Compound	Space group	System	Method	Remark	Result
RbAgAu$_2$S$_2$	#12	(10$\bar{1}$) facet	ML-r2SCAN+rVV10	-	ionization potential (IP) 4.86 eV
Rb4IrO4	C2/m	-	ML-r2SCAN	-	ΔH$_f$ -1.32 eV/atom
Rh$_2$Sn/SiGe(001) contact	-	-	ML-r2SCAN with HSE06 band edges	this method failed a lab check	n-type Schottky barrier 0.78 eV
amorphous AlGeLaOx (Al:Ge:La = 71:22:7)	-	-	ML-r2SCAN+rVV10	a learned potential made the glass	formation energy per atom (E$_{form}$) -2.90 eV/atom
TlBiP$_2$Se$_6$	#14	-	ML-r2SCAN+rVV10	-	K$_0$ 23.0 GPa
lutetium (Lu)	#141	W as a dilute alloying solute	ML-r2SCAN	-	solution enthalpy referenced to the pure solute element 1.70 eV
CdF2Cl3	P-1	(111) surface	ML-r2SCAN+rVV10	-	ionization potential (IP) 7.21 eV
junction between strontium titanate and silver antimonate, coherently strained to (001)-oriented KTaO$_3$	-	-	an ML model of a dielectric-dependent hybrid with spin–orbit coupling	this method failed a lab check	conduction band lineup (AgSbO$_3$ measured from SrTiO$_3$) -2.09 eV